Estimates for ideal, clean interfaces

crystal & method & remark & ideal work of separation [J/m2] \\
\hline
Im-3m W(100) on P63/mmc Pt2Si3(10-10) & ML-r2SCAN+rVV10 & - & 4.5 \\
hexagonal Sr(0001) deposited on rhombohedral Ga2O3(0001) & ML-r2SCAN+rVV10 & this method failed a lab check: work of separation & 2.5 \\
orthorhombic MoGe2(001) deposited on cubic RuSi(100) & ML-r2SCAN+rVV10 & this method failed a lab check: work of separation & 3.6 \\
cubic LaH2(110) deposited on cubic BaNbO3(100) & ML-r2SCAN+rVV10 & - & 1.4 \\